* monoclinic TlTmTe₂ [C2/c, monoclinic]: ML-r²SCAN+rVV10 isotropic average of the lattice thermal conductivity tensor at 300 K without isotopic disorder (phonon Boltzmann equation, r2SCAN meta-GGA) 0.9 W m⁻¹ K⁻¹